Values estimated by a neural network (not simulated directly)

Calculations on orthorhombic Sc2CuO4 (Imma, #74) (for T = 300 K) with ML-r2SCAN yield a phonon thermal conductivity of the isotopically pure crystal of 12.1 W/m·K.

With ML-r2SCAN+rVV10, we obtain for tetragonal MgMn2SiS4 (I-42m, #121) (temperature: 300) a lattice contribution to the thermal conductivity at room temperature (directional average, single isotope per element, r2SCAN + BTE) of 5.1 W/m·K.

Calculations on triclinic Na2HSO4·H2O (P-1, #2) (for T = 300 K) with ML-r2SCAN yield a phonon thermal conductivity of the isotopically pure crystal of 1.36 W/m·K.

With ML-r2SCAN+rVV10, we obtain for CaGe3Sb8S16 (C2) (at 300 K) a phonon thermal conductivity of the isotopically pure crystal of 0.71 W/m·K.

With ML-r2SCAN, we obtain for tetragonal Sc2LiNaBa2F12 (I4_1md, #109) (for T = 300 K) a phonon thermal conductivity of the isotopically pure crystal of 1.07 W/m·K.

With ML-r2SCAN, we obtain for tetragonal GaFeSiO5 (P4/nmm, #129) (temperature: 300) a lattice contribution to the thermal conductivity at room temperature (directional average, single isotope per element, r2SCAN + BTE) of 10.3 W/m·K.

Calculations on monoclinic SnAlLaBa3O8 (Pc, #7) (temperature: 300) with ML-r2SCAN yield a lattice contribution to the thermal conductivity at room temperature (directional average, single isotope per element, r2SCAN + BTE) of 1.19 W/m·K.

Calculations on tetragonal ZnBeSi2As4 (I-42m, #121) (for T = 300 K) with ML-r2SCAN yield a phonon thermal conductivity of the isotopically pure crystal of 48 W/m·K.

Calculations on Zn3Ge12P20Se15S3 (R3m) (temperature: 300) with ML-r2SCAN+rVV10 yield a lattice contribution to the thermal conductivity at room temperature (directional average, single isotope per element, r2SCAN + BTE) of 4.3 W/m·K.

Calculations on tetragonal TaLaNaAgO5 (P4/nmm, #129) (for T = 300 K) with ML-r2SCAN yield a phonon thermal conductivity of the isotopically pure crystal of 2.50 W/m·K.

Calculations on monoclinic Al2Mg9Te6S4O2 (C2/m, #12) with ML-r2SCAN yield a lattice contribution to the thermal conductivity at room temperature (directional average, single isotope per element, r2SCAN + BTE) of 1.73 W/m·K.

Calculations on tetragonal Fe4Sc2Mg3B3O15 (I-42m, #121) (for T = 300 K) with ML-r2SCAN+U yield a phonon thermal conductivity of the isotopically pure crystal of 7.9 W/m·K.

Calculations on monoclinic PaRbOS2 (P2_1/m, #11) (for T = 300 K) with ML-r2SCAN+rVV10 yield a phonon thermal conductivity of the isotopically pure crystal of 1.49 W/m·K.

With ML-r2SCAN, we obtain for trigonal Ba2H3I (P-3m1, #164) (for T = 300 K) a phonon thermal conductivity of the isotopically pure crystal of 2.12 W/m·K.

Calculations on orthorhombic PbCa2Te3 (Immm, #71) with ML-r2SCAN+rVV10 yield a lattice contribution to the thermal conductivity at room temperature (directional average, single isotope per element, r2SCAN + BTE) of 3.10 W/m·K.

With ML-r2SCAN+rVV10, we obtain for cubic HgEr2S4 (Fd-3m, #227) a lattice contribution to the thermal conductivity at room temperature (directional average, single isotope per element, r2SCAN + BTE) of 2.09 W/m·K.